Rough figures, taken from calculations and perturbed at random.

Property: pairing energy (neutral pair from neutral constituents, isolated defects minus complex); system: the (H_i–As_Te) defect complex in CdTe; approximate HSE value: 2.7 eV.
The approximate r²SCAN (Ansatz, on a learned potential's structure, coarse mesh) data give the energy of segregation per defect for Ru (20-23) GB with C_i (site 1) + S_Ru (loose site) + vacancy V_Ru (tight site) as about -1.53 eV.
With approximate HSE, the energy on the As site in the third GaAs atomic layer relative to the main interface site for Al0.5Ga0.5As on (001) GaAs with Te substitution for As at the interface (1.56×10¹⁴/cm²) is about -0.02 eV.
Within approximate r²SCAN (VASP, relaxed, spin orbit: False), the change in electron Schottky barrier height for substitutional Sb on Si site 1 (2 Ge and 2 Si neighbors) in layer 5 of the a-Ti0.50(Si,Ge)0.50/Si0.5Ge0.5 interface (sample 2) comes to -0.7 eV.
With exchange and correlation described by approximate r²SCAN with HSE06 band edges, the hole injection barrier for Os on top of α-Ga2O3(0001) (remark: this method failed its lab check) is 3.95 eV.
Here the pairing energy ((Sb_Si-O_i)[+] from Sb_Si[+] + O_i[0], isolated defects minus complex) for the (O_i–Sb_Si) defect complex in Si is given by approximate HSE as 0.1 eV.
For V_Ni-mediated Nb_Ni diffusion in Ni, we find the approximate r²SCAN solute-vacancy binding energy (positive = attractive) to be about 0.2 eV.
Next is a film of P4/nmm SnO(001) on Fm-3m GeTe(100), where approximate r²SCAN+rVV10 puts the work of separation W_sep at about 0.23 J m⁻².
The approximate r²SCAN (VASP, relaxed, spin orbit: False) prediction for the change in electron Schottky barrier height of substitutional In on Si site 1 of plane 3, with 4 Si nearest neighbors, in sample 3 of an amorphous Pt0.50Si0.50 contact to Si is about 0.22 eV.
Approximate r²SCAN upper-bound estimate of the three-dimensional migration energy barrier for F migration by the interstitial mechanism in Ru (P63/mmc, hcp): 0.9 eV.
Next is the (Li_i–V_Si) defect complex in Si (remark: the atom fills the vacancy), where approximate HSE puts the (−/2−) defect level above the top of the valence band at about 1.03 eV.
In approximate HSE, the pairing energy (neutral pair from neutral constituents, isolated defects minus complex) associated with the (Zr_Ga–Li_Ga) defect complex in beta-Ga2O3 (C2/m) is about 3.6 eV.
In this work, the pairing energy (neutral pair from neutral constituents, isolated defects minus complex) for the (V_Zn–Na_Zn) defect complex in ZnO (remark: the host may rearrange around Na_Zn–v_Zn(0); a level of Na_Zn may be missing) at the approximate HSE level is 1.88 eV.
The value we adopt for the approximate PBE0 (+/−) defect level above the top of the valence band of the (Y_Al–Si_Al) defect complex in alpha-Al2O3 is about 6.99 eV.
Based on approximate HSE, the (0/−) defect level below the bottom of the conduction band for Cl_O in C-type Y2O3 is estimated at 0.20 eV.
For the metastable (−/2−) defect level above the top of the valence band for P on Si's site next to P on Si's site in beta-Si3N4 (P63/m), the approximate HSE value is about 3.88 eV.
Evaluating the work of separation W_sep for a film of Fm-3m Co2FeSi(111) on P63/mmc Ta2GaC(0001) with approximate r²SCAN+rVV10 gives about 5.37 J m⁻².
For B_Mg in MgO, approximate HSE gives the (+/0) defect level above the top of the valence band as about 5.5 eV.
